Task: estimate the ML-r2SCAN+rVV10 result for Tl2Re3S6 (C2/c).
Answer: mean lattice thermal conductivity with one isotope of each element at 300 K by the Boltzmann equation in r2SCAN 1.26 W/(m K)

Task: estimate the ML-r2SCAN meta-GGA result for Sr2ZnGa (P21/m).
Answer: bulk modulus 28.8 GPa